Learned estimates of DFT results (not first-principles results)

According to ML-r2SCAN with HSE06's shift, amorphous silicon aluminum phosphorus oxide (Si0.65Al0.25P0.1O1.925) (remark: a learned potential made the glass; this method failed a lab check) has an estimated Tauc gap of 7.0 eV.

At the ML-r2SCAN with HSE06's shift level, amorphous Si70Al30 oxynitride with 12% N (remark: a learned potential made the glass; this method failed a lab check) shows an estimated Tauc gap of 6.1 eV.

At the ML-r2SCAN with HSE06's shift level, amorphous hafnium silicon aluminum strontium oxide (Hf0.6Si0.23Al0.12Sr0.05O1.89) (remark: a learned potential made the glass; this method failed a lab check) shows an estimated Tauc gap of 5.8 eV.

At the ML-r2SCAN with HSE06's shift level, amorphous tantalum niobium silicon oxide (Ta0.59Nb0.31Si0.1O2.45) (remark: a learned potential made the glass; this method failed a lab check) shows an estimated Tauc gap of 4.4 eV.

At the ML-r2SCAN with HSE06's shift level, amorphous S72Se17Nb11 (remark: a learned potential made the glass; this method failed a lab check) shows an estimated Tauc gap of 1.7 eV.

At the ML-r2SCAN with HSE06's shift level, amorphous lanthanum hafnium magnesium oxide (La0.54Hf0.42Mg0.04O1.69) (remark: a learned potential made the glass; this method failed a lab check) shows an estimated Tauc gap of 5.4 eV.

At the ML-r2SCAN with HSE06's shift level, amorphous La46Al36Si9Nb9 oxynitride with 38% N (remark: a learned potential made the glass; this method failed a lab check) shows an estimated Tauc gap of 3.6 eV.

At the ML-r2SCAN with HSE06's shift level, amorphous B58Ti33Si9 oxide (remark: a learned potential made the glass; this method failed a lab check) shows an estimated Tauc gap of 4.5 eV.

At the ML-r2SCAN with HSE06's shift level, a-S-Se-Sr (25 at.% Se and 13 at.% Sr, balance S) (remark: a learned potential made the glass; this method failed a lab check) shows an estimated Tauc gap of 2.0 eV.

According to ML-r2SCAN with HSE06's shift, a-Si26.7La10.4O51N12 (remark: a learned potential made the glass; this method failed a lab check) has an estimated Tauc gap of 5.3 eV.

According to ML-r2SCAN with HSE06's shift, a-Al23.4Si15.6O50.7N10.4 (remark: a learned potential made the glass; this method failed a lab check) has an estimated Tauc gap of 5.6 eV.

At the ML-r2SCAN with HSE06's shift level, a-Ti-Te-Sb-Sn (34 at.% Te, 19 at.% Sb and 4 at.% Sn, balance Ti) (remark: a learned potential made the glass; this method failed a lab check) shows an estimated Tauc gap of 1.6 eV.